Machine-learning estimates, not calculations

At the ML-estimated r2SCAN+rVV10 level, the ScSi(010) [Cmcm]/Cr(100) [Im-3m] interface shows a work of separation of 2.31 J/m².

According to ML-estimated r2SCAN+rVV10, the TiC(100) [Fm-3m]/Sb(0001) [R-3m] interface has a work of separation of 0.72 J/m².

At the ML-estimated r2SCAN+rVV10 level, the V3Ge(100) [Pm-3n]/V3Sn(100) [Pm-3n] interface shows a work of separation of 4.96 J/m².

At the ML-estimated r2SCAN+rVV10 level, Pnma LaFeO3(110) on P-31m SrSb2O6(11-20) shows a work of separation of 2.16 J/m².

At the ML-estimated r2SCAN+rVV10 level, the TiO(20-1) [C2/m]/ZnSnP2(110) [I-42d] interface (remark: this method failed a lab check: work of separation) shows a work of separation of 1.89 J/m².

According to ML-estimated r2SCAN+rVV10, P6/mmm TaB2(10-12) on Fm-3m Xe(110) (remark: this method failed a lab check: work of separation) has a work of separation of 0.33 J/m².

At the ML-estimated r2SCAN+rVV10 level, the TiAlN2(001) [P4/mmm] [rock salt (100)]/NaI(100) [Fm-3m] interface (remark: this method failed a lab check: work of separation) shows a work of separation of 0.51 J/m².

At the ML-estimated r2SCAN+rVV10 level, Pm-3m ScPd3(111) on R-3m Al4C3(0001) (remark: this method failed a lab check: work of separation) shows a work of separation of 1.89 J/m².

According to ML-estimated r2SCAN+rVV10, the Gd2BiO2(101) [I4/mmm]/InS(100) [Pnnm] interface (remark: this method failed a lab check: work of separation) has a work of separation of 0.9 J/m².

According to ML-estimated r2SCAN+rVV10, P63/mmc Tc(0001) on P6/mmm TiB2(0001) has a work of separation of 5.81 J/m².

At the ML-estimated r2SCAN+rVV10 level, the PrH2(111) [Fm-3m]/CuAl(001) [C2/m] interface shows a work of separation of 1.87 J/m².

At the ML-estimated r2SCAN+rVV10 level, the LiGa(110) [Fd-3m]/Ti(0001) [P63/mmc] interface shows a work of separation of 2.79 J/m².

According to ML-estimated r2SCAN+rVV10, Fm-3m Pb(100) on Fm-3m Ni(100) has a work of separation of 2.69 J/m².

According to ML-estimated r2SCAN+rVV10, the InBi(001) [P4/nmm]/Mo2B(001) [I4/mcm] interface has a work of separation of 2.36 J/m².

According to ML-estimated r2SCAN+rVV10, the W(111) [Im-3m]/CaSO4(001) [Cmcm] interface (remark: this method failed a lab check: work of separation) has a work of separation of 0.65 J/m².

According to ML-estimated r2SCAN+rVV10, the YP(100) [Fm-3m]/Sb2Se3(100) [Pnma] interface (remark: this method failed a lab check: work of separation) has a work of separation of 0.47 J/m².